compound, theory, interface energy [J/m2]
ZnO(0001) with a VRh overlayer, ML-r2SCAN, -1.14